interface between lead(001) and potassium bromide (001) by ML-r²SCAN+rVV10 (remark: this method failed a lab check) → work of interfacial separation per unit area 0.22 J m⁻²
interface between titanium nitride (001) and BaO-ended barium stannate (001) by ML-r²SCAN+rVV10 (remark: this method failed a lab check) → work of interfacial separation per unit area 0.70 J m⁻²